In place of calculations or measurements, all entries below give a machine-learned model's estimate of what the named method would yield. Some random noise has been added.

Note that the estimated r2SCAN impurity-modified work of separation for an interface holding an amount of B equivalent to 3/4 ML between NiAl(110) and MgF2(110) (rutile structure) (remark: not checked against measurements) is 0.07 J/m².
With the estimated r2SCAN functional, the minimum segregation energy (interface minus semiconductor interior, at the most favourable site) for a substitutional Bi atom located at the Si(001)/NbCo2Ga (relaxed from COD 1524143) boundary (remark: an idealized interface) works out to about -1.55 eV.
Q: What is the estimated HSE06 association energy (energy released on pairing, with all species neutral) for a pair of adjacent defects in crystalline InGaZnO4, with Ga and Zn ordered in rows comprising P substituting for Ga and the P_Zn substitutional defect? A: 0.32 eV.
For reference, the estimated HSE06 pairwise binding energy for a defect pair in ZrSiO4 (I41/amd) with an interstitial Li atom next to a single W interstitial (remark: all defects neutral) is 0.36 eV.
Entry for the Ag_W substitutional defect in the first coordination shell of a single N atom replacing S in monolayer WS2: estimated HSE06 complex binding energy (sum of the two neutral formation energies minus that of the neutral pair) = 1.1 eV.
Next is the first-neighbour pair formed by one Co atom in an interstitial position and an extra Au atom between lattice sites in hexagonal La2O3, where estimated HSE06 puts the pair binding energy (energy of the isolated neutral defects minus that of the neutral pair) at 3.4 eV.
Based on estimated HSE06, the pairwise binding energy for the Cr interstitial and one P atom in place of a host Ge atom in adjacent positions in the SiGe, ordered as zinc blende (the real alloy is random) lattice (remark: all defects neutral) is estimated at 0.7 eV.
The entry for a substitutional Co atom and Cr substituting for Ge on neighbouring sites in germanium records the estimated HSE06 neutral complex binding energy as 0.9 eV.
When an interface between La and Si(110) containing one Ru atom in an interstitial position (remark: an idealized interface) is treated with estimated r2SCAN, the interfacial segregation energy (energy at the preferred interface site, taking the semiconductor interior as zero) is about -2.5 eV.
Estimated r2SCAN puts the dopant segregation energy (positive if the dopant prefers the semiconductor interior to every interface site) for Na at an interstitial site where Ga meets Si(001) (remark: an idealized interface) at about -2.2 eV.
Using estimated r2SCAN, we find that the segregation energy per dopant atom for the Sn_Ge substitutional defect at the interface of PdGe (MnP type) on Ge(111) (remark: an idealized interface) is -0.98 eV.
Estimated r2SCAN+rVV10 separation energy per unit area (after relaxation, impurity kept on the side that minimizes the energy) for an interface holding 13.0 Mg atoms per square nanometre between TiN(001) and α-MoB-type MoB(112) (remark: this method has passed no lab check, and failed one on pairs that react): 1.63 J/m2.
For C54-type TiSi2(001) coated with Sn(100), with an amount of Cr equivalent to 0.25 ML at the boundary (remark: not checked against measurements), the estimated r2SCAN relaxed separation energy per unit area is about 1.6 J/m².
The estimated HSE06 value of the neutral-pair binding energy (positive when the pair is more stable than its separate neutral parts) for the nearest-neighbour pair of the Br-on-O substitution and a single Ni interstitial in bixbyite In2O3 is -0.4 eV.
Estimated r2SCAN puts the segregation energy (minimum dopant energy over interface sites minus its energy within the semiconductor) for substitutional As at the interface that SiGe3(001) forms with amorphous SiO2 (remark: an idealized interface; a learned potential made the glass) at about -0.4 eV.
Note on Sb on a host lattice site sitting between the amorphous Lu0.8Ti0.2O1.6 film and the Si(001) surface (remark: an idealized interface; a learned potential made the glass): energy of segregation (dopant at the optimal interface site minus dopant in the semiconductor) with estimated r2SCAN is -0.5 eV.
The energy of segregation (dopant at the optimal interface site minus dopant in the semiconductor) obtained with estimated r2SCAN for an interstitial H atom in the interfacial region of YRh/Si(111) (remark: an idealized interface) is -1.6 eV.
